Surrogate-model predictions

According to ML-r2SCAN+rVV10, Pm-3m YZn(111) on R-3m PdCoO2(01-12) has a work of separation of 2.98 J/m².
According to ML-r2SCAN+rVV10, the tantalum nitride (100) (Fm-3m)/Nb3Si2(100) (P4/mbm) interface has a work of separation of 3.19 J/m².
At the ML-r2SCAN+rVV10 level, the barium fluoride (110) (Fm-3m)/strontium sulfide (100) (Fm-3m) interface shows a work of separation of 0.75 J/m².
At the ML-r2SCAN+rVV10 level, the LaPt2(110) (Fd-3m)/scandium monosilicide (010) (Cmcm) interface shows a work of separation of 3.05 J/m².
At the ML-r2SCAN+rVV10 level, the gallium nitride (111)A (F-43m)/yttrium oxyfluoride (0001) (R-3m) interface shows a work of separation of 1.37 J/m².
At the ML-r2SCAN+rVV10 level, the YZn(110) (Pm-3m)/TmIn3(100) (Pm-3m) interface shows a work of separation of 2.14 J/m².
At the ML-r2SCAN+rVV10 level, P4/mmm SrNb4O6(001) on P-4m2 InGaAs2(001) [zincblende (100)] (remark: this method failed a lab check: work of separation) shows a work of separation of 1.28 J/m².
At the ML-r2SCAN+rVV10 level, F-43m GaSb(111)B on Fm-3m PbS(111) shows a work of separation of 0.87 J/m².
According to ML-r2SCAN+rVV10, P42/mnm TaO2(101) on P-6m2 NbN(10-10) has a work of separation of 2.64 J/m².
At the ML-r2SCAN+rVV10 level, the hafnium dihydride (101) (I4/mmm)/tantalum nitride (10-10) (P-62m) interface shows a work of separation of 3.55 J/m².
At the ML-r2SCAN+rVV10 level, the YPt2(100) (Fd-3m)/strontium hydride (100) (Pnma) interface (remark: this method failed a lab check: work of separation) shows a work of separation of 1.77 J/m².
According to ML-r2SCAN+rVV10, the TiAlN2(110) (P4/mmm) [rock salt (100)]/Ca4As2O(001) (I4/mmm) interface (remark: this method failed a lab check: work of separation) has a work of separation of 0.82 J/m².